SnAgSe (Pnma); ML-HSE; rigidity modulus: 12.9 GPa
CoSi2 (110)/1L InSe contact; ML-r2SCAN+rVV10 with HSE06 band edges (remark: this method failed a lab check); n-type Schottky barrier height: 0.51 eV
LiMgZnPS (P3m1), (01-13) surface, from the bulk band edges; ML-HSE; E_vac − E_VBM: 4.61 eV
In0.125Ga0.875As0.1875Sb0.8125/AlSb heterostructure grown on GaSb(110); ML-HSE06+SOC (remark: this method failed a lab check); CBO (second layer relative to the first layer): 0.74 eV
tetragonal Ni3P (100)/hexagonal ZnO (10-10) stack; ML-r2SCAN+rVV10 with HSE06 band edges (remark: this method failed a lab check); n-type Schottky barrier height: 0.22 eV
I41md NbP(103) on Fm-3m K2S(111); ML-r2SCAN+rVV10 with HSE06 band edges (remark: this method failed a lab check); n-type Schottky barrier height: 2.47 eV
Nb2InGeB (C2/c), (010) surface; ML-RPBE; RPBE adsorption energy of C: 2.66 eV
RuO(NO3)2 (Cmcm); ML-r²SCAN; mean κ_lat at room temperature with no phonon–isotope scattering (r2SCAN phonon BTE): 2.52 W/mK
Pr2CuSi3RhS11 (Imma), (121) surface, from the bulk band edges; ML-r2SCAN+rVV10 (remark: 4f levels left out); E_vac − E_VBM: 5.78 eV
Mg9Ge3Se5S7 (P321); ML-r2SCAN+rVV10; rigidity modulus: 40.0 GPa
Pd5In3/Si (111) stack, with Hf segregation; ML-r2SCAN with HSE06 band edges (remark: this method failed a lab check); n-type Schottky barrier height: 0.50 eV
ScLa5Si2O13 (P-1); ML-r²SCAN; mean κ_lat at room temperature with no phonon–isotope scattering (r2SCAN phonon BTE): 2.06 W/mK
Ag8Co8YBa3 (C2/m); ML-r²SCAN; bulk modulus B: 65 GPa
InAs/In0.4375Al0.5625As0.8125Sb0.1875 heterostructure grown on InAs(001); ML-HSE06+SOC (remark: this method failed a lab check); CBO (second layer relative to the first layer): 0.72 eV
(010) Mg3Sb2As2O6F6 surface (P-1); ML-r2SCAN+rVV10; specific surface energy: 0.48 J/m²
In4TeS3 (C2/m); ML-r2SCAN and r2SCAN+rVV10; electronic contribution to the dielectric constant: 8.2